Estimates for ideal, clean interfaces

{"compound": "Hf₃Te₂(001) (I4/mmm)/SrRuO₃(100) (Pnma)", "method": "ML-estimated r2SCAN+rVV10", "interface separation energy [J/m^2]": 0.48}
{"compound": "CaAg(010) (Cmcm)/PtSn₂(110) (Fm3̄m)", "method": "ML-estimated r2SCAN+rVV10", "interface separation energy [J/m^2]": 1.77}
{"compound": "PdTe(101̄0) (P6₃/mmc)/ZrC(100) (Fm3̄m)", "method": "ML-estimated r2SCAN+rVV10", "interface separation energy [J/m^2]": 1.25}
{"compound": "KMgF₃(100) (Pm3̄m)/SnO(001) (P4/nmm)", "method": "ML-estimated r2SCAN+rVV10", "interface separation energy [J/m^2]": 0.3}
{"compound": "FeRh(100) (Pm3̄m)/YB₁₂(110) (Fm3̄m)", "method": "ML-estimated r2SCAN+rVV10", "interface separation energy [J/m^2]": 5.04}
{"compound": "Cu₃Sn(021) (Pmmn)/Sb₂Te₂Se(0001) (R3̄m)", "method": "ML-estimated r2SCAN+rVV10", "remark": "this method failed a lab check: work of separation", "interface separation energy [J/m^2]": 0.53}
{"compound": "Cu(100) (Fm3̄m)/GaN(101̄0) (P6₃mc)", "method": "ML-estimated r2SCAN+rVV10", "remark": "this method failed a lab check: work of separation", "interface separation energy [J/m^2]": 2.08}
{"compound": "NiTe₂(0001) (P3̄m1)/C(111) (Fd3̄m)", "method": "ML-estimated r2SCAN+rVV10", "remark": "this method failed a lab check: work of separation", "interface separation energy [J/m^2]": 2.35}
{"compound": "P-6m2 MoP(10-11) on P6/mmm NbAu2(10-10)", "method": "ML-estimated r2SCAN+rVV10", "interface separation energy [J/m^2]": 4.28}
{"compound": "TaNi₂(001) (I4/mmm)/BaAu₂O₄(101) (I4₁/a)", "method": "ML-estimated r2SCAN+rVV10", "remark": "this method failed a lab check: work of separation", "interface separation energy [J/m^2]": 2.35}
{"compound": "Pt₃Sn(111) coating on BaSO₄(100) (baryte type)", "method": "ML-estimated r2SCAN+rVV10", "remark": "this method failed a lab check: a work of adhesion's change between two substrates", "work of interfacial separation per unit area [J/m^2]": 0.49}
{"compound": "ScB₂(112̄0) (P6/mmm)/TiO₂(101) (I4₁/amd)", "method": "ML-estimated r2SCAN+rVV10", "remark": "this method failed a lab check: work of separation", "interface separation energy [J/m^2]": 2.44}
{"compound": "FeNi(101) (P4/mmm)/Pd₂Si(0001) (P6̄2m)", "method": "ML-estimated r2SCAN+rVV10", "interface separation energy [J/m^2]": 3.49}
{"compound": "Sn(101) (I4₁/amd)/FeCo(110) (Pm3̄m)", "method": "ML-estimated r2SCAN+rVV10", "interface separation energy [J/m^2]": 2.94}
{"compound": "CuAu(101) coating on Ti-terminated Ti₂GaC(0001) (211 MAX type)", "method": "ML-estimated r2SCAN+rVV10", "remark": "this method has passed no lab check, and failed one on pairs that react", "work of interfacial separation per unit area [J/m^2]": 4.08}
{"compound": "TlBr(100) (Pm3̄m)/ZnS(110) (F4̄3m)", "method": "ML-estimated r2SCAN+rVV10", "interface separation energy [J/m^2]": 0.4}
{"compound": "P63/mmc Pt2Si3(0001) on P41212 Ti5Si4(001)", "method": "ML-estimated r2SCAN+rVV10", "interface separation energy [J/m^2]": 3.48}
{"compound": "NiSb₂(010) (Pnnm)/Li₂Te(110) (Fm3̄m)", "method": "ML-estimated r2SCAN+rVV10", "remark": "this method failed a lab check: work of separation", "interface separation energy [J/m^2]": 0.44}
{"compound": "Pmn21 Ag3PS4(100) on Ibam Ba2ZnAs2(010)", "method": "ML-estimated r2SCAN+rVV10", "interface separation energy [J/m^2]": 1.04}
{"compound": "PdSb₂(100) (Pa3̄)/SnO₂(110) (P4₂/mnm)", "method": "ML-estimated r2SCAN+rVV10", "remark": "this method failed a lab check: work of separation", "interface separation energy [J/m^2]": 1.14}
{"compound": "SrTe(100) (Fm3̄m)/SrWO₄(001) (I4₁/a)", "method": "ML-estimated r2SCAN+rVV10", "interface separation energy [J/m^2]": 0.49}
{"compound": "ScN(100) (Fm3̄m)/BaCl₂(100) (Pnma)", "method": "ML-estimated r2SCAN+rVV10", "interface separation energy [J/m^2]": 0.37}
{"compound": "TaIr₃(111) (Pm3̄m)/ScPd₃(100) (Pm3̄m)", "method": "ML-estimated r2SCAN+rVV10", "interface separation energy [J/m^2]": 4.26}
{"compound": "Pt₂B(101̄0) (P6₃/mmc)/MoN(112̄0) (P6₃mc)", "method": "ML-estimated r2SCAN+rVV10", "interface separation energy [J/m^2]": 3.82}